Machine-learning estimates for known or invented materials (not simulated directly)

Task: estimate the ML-HSE06 result for substitutional S on the P site in hexagonal K5AuP2 in P6_3/mmc, #194 (remark: further charges may be stable).
Answer: transition level above valence band (+1/0) 1.2 eV

Q: What does ML-DD-RSH-CAM give for W on Ta's site in BaTaF7 in P21/m (remark: further charges may be stable)?
A: The transition level above valence band (+1/0) is 6.2 eV.

Q: What does ML-r2SCAN+rVV10 with HSE06 band edges give for substitutional Cl on the Se site in tetragonal CoO2AsSe2 in I-4m2, #119 (remark: further charges may be stable)?
A: The transition level above valence band (+1/0) is 0.8 eV.

Q: What does ML-r2SCAN+rVV10 with HSE06 band edges give for substitutional As on the Se site in rhombohedral ScGeSe3 in R-3, #148 (remark: further charges may be stable)?
A: The transition level above valence band (+1/0) is 0.5 eV.